These calculated values have been blurred a little, so none is exact

When Ba on Hf's site next to a vacancy of O in monoclinic HfO2 (P21/c) is calculated with approximate HSE06 (remark: at or just beyond a band edge in HSE06), the trap level E_t − E_v (3-/4-) is 6.1 eV.